formula	space group	system	theory	remark	result
orthorhombic CsNaTe	Pnma, No. 62	(012) slab	ML-r2SCAN+rVV10	-	surface energy 0.34 J/m2
monoclinic Ge2Li2Pr	P21/m, No. 11	(11-2) slab	an ML model of the study of adsorption in HSE06+D4 (starting from r2SCAN's structures)	-	adsorption energy of CO by HSE06+D4 -0.84 eV
trigonal K3LiMo2O8	P-3m1, No. 164	-	ML-r2SCAN	-	hole mass 6.0 m_e
amorphous Zn50Ti28Mg22 oxide	-	-	ML-r2SCAN+rVV10	a learned potential made the glass	formation energy -2.48 eV/atom